Surrogate-model predictions

4H-SiC [P63mc], migration of the Bi_Si–V_Si pair, neutral by ML-HSE06 hybrid DFT => migration barrier 5.71 eV